# Values estimated by a neural network (not first-principles results)

ML-r2SCAN+U predicts that LuAcCr2O8 (P1) has an electron effective mass of 7.1 electron masses.
ML-DFT (r2SCAN) gives Ca₇In₂O₁₀ (P2/m, monoclinic) an electron effective mass of 0.44 electron masses.
ML-r2SCAN+rVV10 gives Ge₁₂H₁₆Cl₄Ta₂O₆Pt (P-1, triclinic) an electron effective mass of 2.70 electron masses.
ML-r2SCAN+rVV10 predicts that BaB38N38 (P-1) has an electron effective mass of 0.97 electron masses.
ML-DFT (r2SCAN) predicts that BaV(BO₃)₂ (R-3, rhombohedral) has an electron effective mass of 2.70 electron masses.
ML-DFT (r2SCAN) predicts that CaAl₂Ir₂O₇(OH)₂·H₂O (Cmcm, orthorhombic) has an electron effective mass of 2.19 electron masses.
ML-DFT (r2SCAN) gives GeRuSe (P2₁/c, monoclinic) an electron effective mass of 0.87 electron masses.
ML-r2SCAN+rVV10 gives C₇H₈Ga (P2₁, monoclinic) an electron effective mass of 3.6 electron masses.